Surrogate-model predictions

Crystal, Theory, Remark, Work of separation [J/m²]
MoB2 (01-12) on an YF3 (010) substrate, ML-estimated r2SCAN+rVV10, this method failed a lab check: work of separation, 0.7